Surrogate-model predictions (not first-principles results).

* amorphous Ta94Pb6 oxide: ML-r2SCAN with HSE06's shift (remark: a learned potential made the glass; this method failed a lab check) predicted Tauc gap 4.6 eV
* amorphous Se58P32Hf10 oxide: ML-r2SCAN with HSE06's shift (remark: a learned potential made the glass; this method failed a lab check) predicted Tauc gap 4.6 eV